# Predictions of a model fitted to DFT for possibly hypothetical materials (not calculations)

| Compound | Functional | Remark | Electron barrier [eV] |
|---|---|---|---|
| Zr2Si on AlAs(001) | ML-r²SCAN with HSE06 band edges | this method failed a lab check | 0.7 |